Estimates, from a fitted model

# ML-estimated band gap [eV]; ML-estimated highest phonon frequency [wavenumbers]; ML-estimated energy of formation [eV per atom]
EuMg1.9Zn0.1Bi2: 0.25 225 -0.68
Ga1.97Cu0.03Se2.95: 2.1 288 -0.82
Ge2PbI8Br4: 2.1 244 -0.47
TlCdI3: 2.7 140 -0.69
KCeSe3: 1.6 233 -1.62
PSI: 2.3 507 -0.18
GaSe0.8Te0.2: 1.9 305 -0.76
Zn1.13Pb0.87N2: 0.8 611 0.20
SmCl0.7Br0.3O: 4.9 527 -3.42
YMg2PO6: 7.0 1055 -3.30
SrCd0.7Hg0.3SiS4 [No. 40]: 3.4 544 -1.26
RbB5PbO9: 3.1 1504 -2.44
CaBa5Te6 [No. 12]: 3.0 144 -1.98
BaLu2Mo4O16: 3.5 964 -2.61
Sr1.88Ta14.97Nb0.03O32: 0.23 793 -2.95
KAs2Br3O13: 4.2 928 -0.51